Machine-learned estimates follow: all values approximate what the named method would give, and none is a calculation or measurement. Some random noise has been added.

The ML-predicted r2SCAN+rVV10 functional places the film-substrate work of separation (including relaxation, with the impurity remaining on the surface where it is more stable) for Fe(110)/Pd-ended delafossite-type PdCoO2(0001) with 1.2e15 atoms/cm² of F between film and substrate (remark: this method has passed no lab check, and failed one on pairs that react) at about 1.7 J/m².
As for the Co(0001)-on-bixbyite-type Y2O3(110) interface carrying O at an areal density of 6.3 nm^-2 (remark: not checked against measurements), the interfacial work of separation (both surfaces relaxed, impurity retained by the one that binds it more strongly) with ML-predicted r2SCAN comes out at about 1.1 J/m2.
For ZrC(001) (rock salt structure) covered first with 1.00 ML of Cl and then with In(101) (remark: not checked against measurements), the separation energy per unit area (after relaxation, impurity kept on the side that minimizes the energy) expected from ML-predicted r2SCAN is 0.4 J/m².
For reference, the ML-predicted r2SCAN+rVV10 relaxed work of separation (cost per unit area of detaching the film, with the impurity on the more favourable face) for Ga(010) bonded to molybdenum disilicide-type WSi2(101) with 4.9 atoms of C per square nanometre in between (remark: this method has passed no lab check, and failed one on pairs that react) is 2.1 J/m2.
According to ML-predicted r2SCAN, the relaxed film-substrate work of separation for K(110) bonded to Ti-ended Ti2AlN(0001) (211 MAX structure) with 9.6e14 atoms/cm² of C in between (remark: not checked against measurements) equals 1.6 J/m².
Here the relaxed separation energy per unit area for the Cu(001)/Si2N2O(010) (sinoite structure) interface after the addition of an amount of H equivalent to 1/2 ML (remark: this method failed its lab check) is given by ML-predicted r2SCAN+rVV10 as 1.38 J/m².
For Ir(001) on ZrSiO4(100) (zircon structure) with Ti impurities at 9.3e14 cm⁻² between them (remark: this method failed a lab check: a work of adhesion's change between two substrates), ML-predicted r2SCAN+rVV10 gives the relaxed separation energy per unit area as 2.2 J/m².
With ML-predicted r2SCAN+rVV10, the relaxed work of separation for an overlayer of Sn(100) on ZrSiO4(100) (zircon structure) with F at a coverage of 1.25 ML at the buried interface (remark: this method failed a lab check: a work of adhesion's change between two substrates) is 1.26 J/m2.
For reference, the ML-predicted r2SCAN impurity-modified work of separation for Ru(0001) on X1 oxyorthosilicate-type La2SiO5(-101) with 9.7e14 P atoms per square centimetre trapped beneath the film (remark: not checked against measurements) is about 0.47 J/m2.
For Co(0001) on La2SiO5(100) (X1 oxyorthosilicate structure) with O at 6.7 atoms per nm² where the two meet (remark: this method failed a lab check: a work of adhesion's change between two substrates), we find the ML-predicted r2SCAN+rVV10 relaxed adhesion energy (work per area to split the interface, minimized over which surface keeps the impurity) to be 0.75 J/m².
